ML-r2SCAN meta-GGA gives Pd3Ti2Hf in P4/mmm an imaginary part of the interband dielectric function at 1.25 eV of 28.
ML-r2SCAN+rVV10 predicts that Zn3Te8 in R-3 has a modulus of elasticity in tension of 51 GPa.
ML-r2SCAN+U predicts that CdCuAgF6 in P-31c has an estimated V(dE_g/dV) of 2.1 eV.
ML-r2SCAN+rVV10 gives P-3m1 SnS2(0001) on P-3m1 La2O2S(0001) an interfacial dipole energy of 0.2 eV.
ML-r2SCAN meta-GGA gives Ni3PdBa2Ge4 in P-4m2 an imaginary part of the interband dielectric function at 3 eV of 7.2.
ML-r2SCAN meta-GGA gives RhLiRbF6 in P312 a ρ of 3.5 g/cm3.
ML-r2SCAN meta-GGA predicts that AlSc2F9 in P63/mmc has an elastic constant C11 of 208 GPa.
ML-r2SCAN meta-GGA predicts that CdZr6Y3B2 in P4/mmm has a solar absorptance at zero transmittance of 43 %.
ML-r2SCAN meta-GGA predicts that Ga3Ca2La2 in C2/m has an elastic constant C13 of 23 GPa.
ML-r2SCAN+U predicts that CuMg4O5 in P1 has an E(next same-spin CB) − E(lowest CB) of 2.5 eV.
ML-r2SCAN meta-GGA gives Pt7Ni16Zn6 in Fm-3m a θD of 350 K.
ML-r2SCAN meta-GGA predicts that KFeTe2O8 in P-1 has an E(VB) − E(VB−1) in the spin channel of the valence-band maximum of 0.07 eV.
ML-r2SCAN meta-GGA predicts that Mo2TiGe in Fm-3m has an imaginary part of the interband dielectric function at 1.25 eV of 38.
ML-r2SCAN meta-GGA gives Sr4ZnTi3O12 in Im-3m a plasmonic quality factor −ε1/ε2 at 633 nm of 0.0.
ML-r2SCAN meta-GGA predicts that Pb3GeS4 in Pmn21 has a r2SCAN gap without SOC of 1.3 eV.
ML-r2SCAN meta-GGA gives CdNi2P2 in C2/m a bulk-to-shear modulus ratio of 2.7.
ML-r2SCAN+rVV10 shifted to the HSE06 gap predicts that YS2Br2 in C2/m has a photovoltaic efficiency limit of a 0.5 μm film from direct optical transitions of 6 %.
ML-r2SCAN meta-GGA predicts that GaIn4Nb6ZrF25 in Cc has an average volume per atom of 17 Å³ per atom.
ML-r2SCAN meta-GGA gives AlAu4Y2Ge3 in P-62m an elastic constant C33 of 152 GPa.
ML-r2SCAN meta-GGA predicts that GaPd8Zr3 in R3m has a lightness (L*) of 80.
ML-r2SCAN meta-GGA predicts that Al2Pd3Sc in P4/mmm has an electronic DOS g(EF) of 0.43 per eV per atom.
ML-r2SCAN meta-GGA predicts that SnNa4Se4 in P-421c has a largest phonon band gap of 19 cm⁻¹.
ML-r2SCAN+rVV10 and r2SCAN predicts that BaNaAs in P-62m has a maximum e31,f of a clamped film of 0.15 C/m2.
ML-HSE06 hybrid DFT gives Pb4H2N5NaO in P21/c an estimated band gap with SOC of 1.9 eV.
ML-r2SCAN meta-GGA predicts that CuRh2Ca3 in P4/mmm has a width of the photon-energy range with hyperbolic dispersion of 0.00 eV.
ML-r2SCAN meta-GGA gives Rb2Sc2O7 in C2/c a highest zone-centre LO frequency of 1021 cm⁻¹.
ML-r2SCAN + SOC predicts that Ba4Cl9F3 in Pnma has a SOC-corrected r2SCAN band gap of 2.9 eV.
ML-r2SCAN shifted to the HSE06 gap predicts that ZnSrS4O14 in P-1 has a lowest photon energy with direct absorption coefficient α_dir ≥ 10 μm⁻¹ of 8.6 eV.
ML-r2SCAN meta-GGA predicts that La3Se2F2 in R-3m has a lowest plasmon energy of 9 eV.
ML-r2SCAN+rVV10 predicts that Rb4Si3 in Cmcm has an elastic constant C66 of 6 GPa.
ML-r2SCAN meta-GGA gives Mo2V5Ti2 in C2/m an elastic constant C66 of 48 GPa.
ML-r2SCAN+rVV10 and HSE06 gives LiAgH16C24N10O6 in C2/m a highest polar LO phonon frequency of 3287 cm⁻¹.